Formula & Space group & Method & Remark & Pressure coefficient of the band gap dE_g/dP [meV/GPa] \\
\hline
Mg$_3$O$_6$Ti$_2$ & C2/m, No. 12 & ML-r²SCAN+U & - & -16 \\
Al$_{10}$B$_7$GaMg$_7$O$_{34}$ & Immm, No. 71 & ML-DFT (r2SCAN) & - & 41 \\
As$_2$Mg$_5$Sb$_6$Si$_3$Zn & I$\bar{4}$2d, No. 122 & ML-r²SCAN+rVV10 & - & 14 \\
Bi$_2$FO$_4$Yb & P4/mmm, No. 123 & ML-DFT (r2SCAN) & - & 7 \\
FeP4 & C2221 & ML-DFT (r2SCAN) & - & 6 \\
AuCuO$_5$V & Cmme, No. 67 & ML-r²SCAN+U & - & -11 \\
Al$_2$S$_8$Zn$_5$ & C2, No. 5 & ML-DFT (r2SCAN) & - & 79 \\
AgH$_4$MoNSe$_4$ & I$\bar{4}$, No. 82 & ML-r²SCAN+rVV10 & - & -34 \\
LaSm3O6 & P63/mmc & ML-r²SCAN+U & 4f levels left out & 9 \\
MgNi2TeO6 & P21/c & ML-r²SCAN+U & - & 34 \\
Sr2CaBaS4 & P2/m & ML-r²SCAN+rVV10 & - & -42 \\
ScAg3Te3 & R-3 & ML-r²SCAN+rVV10 & - & -23 \\
N$_3$NdO$_9$ & P2$_1$/c, No. 14 & ML-r²SCAN+rVV10 & 4f levels left out & 2 \\
As$_3$BIn$_2$O$_{12}$ & P6$_3$/m, No. 176 & ML-DFT (r2SCAN) & - & 54 \\
ordered SrCa$_2$Mg$_{0.5}$Zn$_{0.5}$Br$_4$F$_4$ & P2$_1$, No. 4 & ML-DFT (r2SCAN) & - & 70 \\
BaSrCaSeO$_6$ & F$\bar{4}$3m & ML-DFT (r2SCAN) & - & 61 \\
CdGe$_{11}$H$_{11}$O$_8$W$_3$ & P$\bar{1}$, No. 2 & ML-r²SCAN+rVV10 & - & -48 \\
samarium manganite (SmMnO$_3$) & P6$_3$cm, No. 185 & ML-r²SCAN+U & 4f levels left out & 10 \\
InN$_{11}$P$_6$ & C2/m, No. 12 & ML-DFT (r2SCAN) & - & 30 \\
CaGa$_4$O$_6$ & P2$_1$, No. 4 & ML-r²SCAN+U & - & 25 \\
AgCr$_4$FeS$_4$Te$_4$ & F$\bar{4}$3m, No. 216 & ML-DFT (r2SCAN) & - & -22 \\
AsCs$_3$S$_{11}$Ta$_2$ & P$\bar{3}$m1, No. 164 & ML-r²SCAN+rVV10 & - & -55 \\
BaF$_7$GaZn & P2$_1$/c, No. 14 & ML-DFT (r2SCAN) & - & 40 \\
Ba$_2$HgSe$_5$Zn$_2$ & I$\bar{4}$m2, No. 119 & ML-r²SCAN+rVV10 & - & 24 \\
ordered Cd$_{0.4}$Hg$_{0.2}$Zn$_{0.4}$Te & I$\bar{4}$m2, No. 119 & ML-r²SCAN+rVV10 & - & 69 \\
Mg2LaSbO6 & P-1 & ML-DFT (r2SCAN) & - & 45 \\
BaCaMnO$_6$Sn & P1, No. 1 & ML-r²SCAN+U & - & 35 \\
Ba$_2$Ge$_2$MgO$_7$ & P$\bar{4}$2$_1$m, No. 113 & ML-DFT (r2SCAN) & - & 47 \\
AgBS$_2$ & I$\bar{4}$2d, No. 122 & ML-DFT (r2SCAN) & - & -25 \\
SrMgNi(PO4)2 & P-1 & ML-r²SCAN+U & - & 8 \\
Ca23InPaW7O48 & P1 & ML-DFT (r2SCAN) & - & 5 \\
LaBiW2O9 & P21/c & ML-DFT (r2SCAN) & - & -24 \\